ML-PBEsol with spin–orbit coupling predicts that orthorhombic SrCa2Rh (space group Pnma) has a resistivity ρ at 300 K of 36 uOhm cm.